According to ML-HSE06 hybrid DFT, a (1 0 0)-oriented surface of magnesium strontium indium phosphide Mg₂SrIn₂P₄ (C2/m) (from the bulk band edges) has a VBM depth below vacuum of 4.79 eV.